RhPtSi in P6/mmm by ML-PBEsol → electrical resistivity at 300 K 7.8 micro-ohm cm
LiInThCl6 in P-31c, Li migration by the vacancy mechanism, charge: 1, path: the easiest by ML-HSE06 on a learned potential's paths → migration barrier 0.73 eV
Rh(001) on Al-ended Ti2AlN(0001) (211 MAX structure) by ML-r²SCAN+rVV10 (remark: this method failed a lab check) → work of interfacial separation per unit area 5.47 J/m2
amorphous Ta-Ba-O (cation ratio Ta:Ba = 90:10) by ML-r2SCAN (remark: a learned potential made the glass) → zero-frequency dielectric constant 18.8
BaNb₂O₆ in P4mm, W on the Nb site (W_Nb), in the growth that favours it most by ML-r²SCAN with HSE06 band edges (remark: further charges may be stable) → E_form (EF at midgap) -1.46 eV
Ti3CN2 in P-3m1 by ML-r2SCAN → electrical resistivity at 300 K 16.2 micro-ohm cm
BaHf₂N₃ in P-3m1 by ML-PBEsol → bulk elastic modulus 186 GPa
Cmcm TiSi2(021) on Fd-3m C(110), fit 2 by ML-r²SCAN+rVV10 (remark: this method failed a lab check) → interface separation energy 3.92 J/m2
monolayer WS₂ contacted by VN(100) by ML-r²SCAN+rVV10 → ideal work of separation (unrelaxed) 0.57 J/m2
Ga₂S₃ in Cc, N on the S site (N_S) by ML-r²SCAN with HSE06 band edges (remark: further charges may be stable) → ε(0/-1) − Ev 0.62 eV
Ba₃Ta₂O₈ in Pc by ML-HSE06 → enthalpy of formation -3.07 eV per atom
two-layer V₅P₂Te₄ slab by ML-r²SCAN+rVV10 (remark: this method failed a lab check) → separation work 0.366 J/m2